Task: estimate the ML-r2SCAN result for Pt2AuZn2 [P4/mbm].
Answer: shear sound velocity 1.68 km s⁻¹

Q: What does ML-r2SCAN give for Al8SiGe2Mo4C2 [Cmc21]?
A: The interband ε2 at 1.25 eV is 16.5.

Q: What does ML-r2SCAN give for Y2Pt5B4 [C2/m]?
A: The light transmittance τv of a 10 nm layer is 28.8 %.

Q: What does ML-r2SCAN+rVV10 give for Tl4Ru2OBr10 [I4/mmm]?
A: The electron effective mass for density of states calculations is 10.0 m_0.

Q: What does ML-r2SCAN shifted to the HSE06 gap give for NaSO3 [Cmce]?
A: The α_direct at λ = 589 nm is 0.0 per μm.

Q: What does ML-r2SCAN give for Er5P3S3 [Pmm2]?
A: The single-crystal elastic constant C13 is 49 GPa.

Q: What does ML-r2SCAN give for CaSrAu2Ge2 [P-3m1]?
A: The tensile modulus is 81 GPa.

Q: What does ML-r2SCAN+rVV10 and HSE06 give for CsCeSiO4 [P21]?
A: The highest thickness coupling coefficient k_t² is 0.57 %.

Task: estimate the ML-r2SCAN result for Ag2AuGaF6 [C2/m].
Answer: energy separation ΔE to the next valence band 0.213 eV

Task: estimate the ML-r2SCAN result for ScY2V5 [I4/mmm].
Answer: Pugh's ratio B/G 2.12

Q: What does ML-r2SCAN give for Ta7In5 [Cmmm]?
A: The interband ε2 at 0.75 eV is 42.3.

Q: What does ML-r2SCAN+rVV10 give for YAgNiS4 [P3m1]?
A: The largest atom-resolved magnetic moment is 1.06 μ_B.